Estimates from a network trained on simulations:

| Crystal | Symmetry | Case | Theory | Ionization potential (IP) [eV] |
|---|---|---|---|---|
| MgPt2S3 | P41212 | (100) surface, from the bulk band edges | ML-r2SCAN | 5.5 |